Provenance: each value below was estimated by a machine-learned model emulating the named method, and none was calculated or measured. Some random noise has been added.

The ML-estimated HSE06 prediction for the binding energy (neutral pair relative to its separate neutral parts, positive if bound) of an interstitial Na atom next to a single Na atom replacing Si in silicon is 2.16 eV.
Going by ML-estimated HSE06, the pair binding strength (energy by which the neutral pair lies below its separate neutral constituents) for Br occupying one Ge site with the Al_Si substitutional defect as its nearest neighbour in SiGe should be about 1.9 eV.
Question: For the Bi4V cluster in Si (Fd-3m) with Cu at an interstitial site attached, what is the interstitial detachment energy (cost of moving the added interstitial far from the cluster, all species neutral) in ML-estimated HSE06? Answer: 0.8 eV.
The table lists the ML-estimated HSE06 pair binding energy (neutral charge states, negative if unbound) for germanium with the Ru_Ge substitutional defect sitting right next to one vanadium atom in an interstitial position as 2.26 eV.
The ML-estimated HSE06 data give the pair dissociation energy (energy needed to split the neutral pair into isolated neutral defects) for the Li interstitial as a nearest neighbour of Ni at a site normally held by Ge in SiGe, ordered as zinc blende (the real alloy is random) as 1.35 eV.
Within the ML-estimated HSE06 approximation, the neutral binding energy (referenced to the two isolated neutral defects, positive if pairing is favoured) for the Sb-on-Si substitution in the first coordination shell of Se substituting for Si in Si (Fd-3m) takes the value 0.5 eV.
For the binding energy (energy released when two neutral defects form a neutral pair) of a defect pair in Si with Pd at an interstitial site next to the Na_Si substitutional defect, ML-estimated HSE06 yields 2.9 eV.
Within the ML-estimated HSE06 approximation, the incremental interstitial binding energy for an extra N atom between lattice sites attached to the GaV cluster in Ge (Fd-3m) (remark: all defects neutral) takes the value 4.0 eV.
Method: ML-estimated HSE06; property: complex binding energy (sum of the two neutral formation energies minus that of the neutral pair); structure: the 1NN complex of Br substituting for Ge with substitutional Ga in Ge (Fd-3m); value: 1.7 eV.
The short answer is that the ML-estimated HSE06 pair binding energy for SiGe (F-43m) containing Li on the Si sublattice and the Al-on-Si substitution as nearest neighbours (remark: all defects neutral) is 0.7 eV.
The predicted pair binding energy (energy of the isolated neutral defects minus that of the neutral pair) for Sc on the Si sublattice adjacent to the N-on-Si substitution in SiGe, ordered as zinc blende (the real alloy is random), using ML-estimated HSE06, is 1.2 eV.
Applied to a single Sr atom replacing Si directly beside a vacancy left by a missing Si atom in SiGe, ordered as zinc blende (the real alloy is random), ML-estimated HSE06 gives the neutral complex binding energy as 3.19 eV.
The predicted interstitial binding energy (relative to the existing neutral cluster and a distant neutral interstitial, positive if bound) for the complex formed when an extra Mn atom between lattice sites joins a vacancy with two Ge on neighbouring lattice sites in Si (Fd-3m), using ML-estimated HSE06, is about 3.53 eV.
The ML-estimated HSE06 number for the stepwise interstitial binding energy of Hf at an interstitial site held at a vacancy with four As on neighbouring lattice sites in Si (remark: all defects neutral) is 1.8 eV.
The predicted vacancy-dopant cluster binding energy (amount by which the neutral cluster lies below all its isolated neutral parts) for a dopant-vacancy complex of composition P2SV in Si (Fd-3m), using ML-estimated HSE06, is 6.2 eV.
The ML-estimated HSE06 data give the attachment energy (one extra neutral interstitial joining a neutral cluster, positive if bound) for the complex formed when an extra Ru atom between lattice sites joins the dopant-decorated vacancy InV in silicon as 2.9 eV.
For the vacancy-dopant cluster SbV in Ge (Fd-3m) after capturing a single Ag interstitial, the capture energy (drop in energy on adding one neutral interstitial to the neutral cluster) at the ML-estimated HSE06 level of theory is 3.04 eV.
Density functional theory with ML-estimated HSE06 puts the interstitial trapping energy for a single B interstitial held at the vacancy-dopant cluster Zn2V in Si (Fd-3m) (remark: all defects neutral) at 4.6 eV.
